Machine-learning estimates, not calculations

formula, space group, system, method, result
beta-Ga2O3, C2/m, "complex of a Fe_Ga substitution and an extra, interstitial chromium atom", ML-HSE06, binding energy (positive if they attract) (Fe_Ga(0) + Cr_i(+2) → Fe_Ga–Cr_i(+2)) 0.11 eV
α-quartz SiO2, -, Sc_Si-Cr_i complex, surrogate HSE06, reaction energy gain for Sc_Si(-1) + Cr_i(+1) → Sc_Si–Cr_i(0) 1.56 eV